{"compound": "C6H11N7O4", "space_group": "P-1", "method": "ML-r2SCAN+rVV10", "hole mass [m_e]": 8.2}
{"compound": "SrInAsO", "space_group": "P6_3mc", "method": "ML-DFT (r2SCAN)", "hole mass [m_e]": 0.55}
{"compound": "ordered K2NaSbBr1.5Cl4.5", "space_group": "P2_1/c", "method": "ML-r2SCAN+rVV10", "hole mass [m_e]": 3.3}
{"compound": "Rb7Tl3Si2Pt3S14", "space_group": "P1", "method": "ML-r2SCAN+rVV10", "hole mass [m_e]": 6.2}